A fitted model's guesses for known or invented materials.

ML-r²SCAN+rVV10 with HSE06 band edges gives the Te_Ga defect in CuGaTe2 (copper gallium telluride) in #122 (remark: further charges may be stable) a (0/+1) level's depth below the conduction band minimum of 1.06 eV.
ML-r²SCAN with HSE06 band edges predicts that the O_i defect in ZnO (zinc oxide) in #156 (remark: further charges may be stable) has a (0/+1) level's depth below the conduction band minimum of 1.86 eV.
ML-r²SCAN with HSE06 band edges predicts that the I_F defect in titanite-type CaAlSiO4F (remark: further charges may be stable) has a (0/+1) level's depth below the conduction band minimum of 5.33 eV.
ML-DD-RSH-CAM predicts that the Va_O defect in Ca3RhO6 in #148 (remark: further charges may be stable) has a (0/+1) level's depth below the conduction band minimum of 0.61 eV.
ML-HSE06 predicts that the H_i defect in double perovskite Ba2InSbO6 (remark: further charges may be stable) has a (0/+1) level's depth below the conduction band minimum of 0.00 eV.
ML-r²SCAN with HSE06 band edges predicts that Fe on Dy's site in hexagonal Dy2O3 (remark: further charges may be stable; 4f levels left out) has a (0/+1) level's depth below the conduction band minimum of 5.00 eV.
ML-r²SCAN with HSE06 band edges gives the Cl_Se defect in Ag2BeGeSe4 in #82 (remark: further charges may be stable) a (0/+1) level's depth below the conduction band minimum of 0.63 eV.
ML-r²SCAN with HSE06 band edges gives interstitial H in GeIrSe in P21 (remark: further charges may be stable) a (0/+1) level's depth below the conduction band minimum of 0.18 eV.
ML-r²SCAN with HSE06 band edges predicts that a vanadium-for-As substitution in PtSi3As2 in #1 (remark: further charges may be stable) has a (0/+1) level's depth below the conduction band minimum of 0.73 eV.
ML-r²SCAN+rVV10 with HSE06 band edges gives the Te_i defect in Sn6TeSe3S2 in #12 (remark: further charges may be stable) a (0/+1) level's depth below the conduction band minimum of 0.28 eV.
ML-r²SCAN+rVV10 with HSE06 band edges gives Cl vacancy in Sr3AsCl3 in Pm-3m (remark: further charges may be stable) a (0/+1) level's depth below the conduction band minimum of 1.07 eV.
ML-HSE06 gives the Se_Sn defect in SnGa2Se4 in #82 (remark: further charges may be stable) a (0/+1) level's depth below the conduction band minimum of 1.66 eV.
ML-DD-RSH-CAM predicts that the H_i defect in LiTaO3 (lithium tantalate) in #161 (remark: further charges may be stable) has a (0/+1) level's depth below the conduction band minimum of 0.94 eV.
ML-r²SCAN+rVV10 with HSE06 band edges gives the O_As defect in Sr2MgAs2 in #36 (remark: further charges may be stable) a (0/+1) level's depth below the conduction band minimum of 0.42 eV.
ML-HSE06 gives the Al_Hg defect in AgHg2AlSe4 in #121 (remark: further charges may be stable) a (0/+1) level's depth below the conduction band minimum of 0.01 eV.
ML-r²SCAN+rVV10 with HSE06 band edges gives the C_As defect in ordered Ca3BiAs0.5P0.5 in #14 (remark: further charges may be stable) a (0/+1) level's depth below the conduction band minimum of 1.27 eV.